Surrogate-model predictions for possibly hypothetical materials (not first-principles results)

We ran ML-r2SCAN on CaZr₅Cu₃O₁₄ (calcium zirconium copper oxide) in I2₁3 and found that its electron effective mass m* is 9.8 m_e.

We ran an ML model of a learned potential on non-crystalline Si₀.₀₉As₀.₁₆Se₀.₄₆S₀.₂₉ and found that its mass density ρm is 3.28 g/cm³.

We ran ML-r2SCAN on the (110) facet of Ti-Ni-Ru compound Ti₂NiRu in Fm3̄m and found that its surface energy σ is 2.09 J m-2.

We ran ML-r2SCAN+rVV10 on BeGaAsTe in P-1 and found that its hole effective mass is 0.39 m_e.

We ran ML-r2SCAN and r2SCAN+rVV10 on HfSeS₂ in P31m and found that its εs is 12.0.

When Ba (110) on top of GaPO₄ (011̄2) (berlinite structure) is calculated with ML-r2SCAN+rVV10 (remark: this method failed a lab check), the work of separation (WoS) is 2.21 J m-2.

We ran ML-r2SCAN on W3Pb on amorphous ZrO2 (remark: a learned potential made the glass) and found that its work of separation W_sep without relaxation is 0.55 J m-2.

When InSnTaO₆ (indium tin tantalum oxide) in P321 is calculated with ML-r2SCAN, the modulus of elasticity in shear is 83 GPa.

We ran ML-r2SCAN on Ag₄AlSi₃ (silver aluminum silicide) in Pmm2 and found that its heat of formation is 0.14 eV/atom.

When C18H20N8O2Pt in P-1 is calculated with ML-r2SCAN, the predicted band-gap energy is 2.62 eV.

When AgMg (110) on top of SiO₂ (101) (α-cristobalite structure) is calculated with ML-r2SCAN+rVV10 with HSE06 band edges, the electron injection barrier is 2.91 eV.

We ran ML-r2SCAN on the Al-Ni-Co-Be compound AlNi₁₀Co₅Be₃₂ in F4̄3m and found that its bulk modulus K is 175 GPa.